Estimated by a model fitted to DFT

crystal	space group	system	functional	remark	transition level above valence band (+1/-1) [eV]
zinc-blende GaP	F-43m	nearest-neighbour pair of In on the Ga sublattice and an interstitial Ga atom	ML-estimated HSE06	shallow levels aren't counted	2.15